Learned estimates of DFT results for real and hypothetical materials (not first-principles results):

[ML-r2SCAN] Hf3Zn24BPt8 [P-3m1]: interband contribution to ε_2 at 0.5 eV = 92
[ML-r2SCAN] Zn14GaCu10Ni3 [I23]: interband contribution to ε_2 at 0.5 eV = 103
[ML-r2SCAN] ZrRh4Zn2Ga [P4/mmm]: interband contribution to ε_2 at 0.5 eV = 23.0
[ML-r2SCAN] MoTi4Ga [F-43m]: interband contribution to ε_2 at 0.5 eV = 75